Within ML-DFT (r2SCAN), Sc9NiGe9Ru3 (Cmcm) is found to have a reflectance (dip in reflectance) of 44.7 %.
C14H12CuN8S2 (C2/c) was studied in ML-r2SCANh, where its predicted least direct gap equals 2.69 eV.
Within ML-DFT (r2SCAN), Y2Zr4GaSn3 (R-3m, no. 166) is found to have a permittivity at 633 nm (ε2) of 17.2.
Within ML-DFT (r2SCAN), Fe2MnSc (I4/mmm) is found to have a size of the spin polarisation at Fermi level of 9.7 %.
Within ML-DFT (r2SCAN), La6In3Ga12Ag11Pd9 (C222_1, no. 20) is found to have a plasmonic quality −ε1/ε2 at 633 nm of 0.51.
SrMg2Ag2Zn2 (R-3m) was studied in ML-DFT (r2SCAN), where its interband ε2 (2 eV) equals 6.13.
Within ML-DFT (r2SCAN), LaCu2 (P6/mmm, no. 191) is found to have a permittivity at 633 nm (ε2) of 8.3.
GeRuSe (P2_1/c, no. 14) was studied in ML-DFT (r2SCAN), where its vibrational free energy (298 K) equals -7 meV/atom.
Pt3Al7 (Cmce) was studied in ML-DFT (r2SCAN), where its interband ε2 (1.5 eV) equals 24.2.
Within ML-DFT (r2SCAN), NbRu2P12 (C2/c, no. 15) is found to have a resistivity times mean free path along best axis of 42.1 ×10⁻¹⁶ Ω m².
Within ML-r2SCAN+rVV10, TiSiTe4 (Cmc21) is found to have a formation energy with spin-orbit coupling of -0.43 eV/atom.
Within ML-DFT (r2SCAN), CoNiAl2 (P4/mmm, no. 123) is found to have a largest atomic moment of 0.87 μB.